ML-r2SCAN+rVV10 predicts that the Zr₂InN(0001)/BAs(110) interface, fit 2 (remark: this method failed a lab check) has a work per unit area to separate the interface into two free surfaces of 3.42 J/m².
ML-r2SCAN+rVV10 predicts that the Ga₂AsP(112) [zincblende (110)]/Sm₂O₂S(01-11) interface (remark: this method failed a lab check) has a work per unit area to separate the interface into two free surfaces of 0.76 J/m².
ML-r2SCAN+rVV10 gives the SrMoO₄(001)/Li₃As(0001) interface (remark: this method failed a lab check) a work per unit area to separate the interface into two free surfaces of 0.72 J/m².
ML-r2SCAN+rVV10 predicts that the Nb₃Al₂C(110)/La₂O₂Te(103) interface (remark: this method failed a lab check) has a work per unit area to separate the interface into two free surfaces of 1.50 J/m².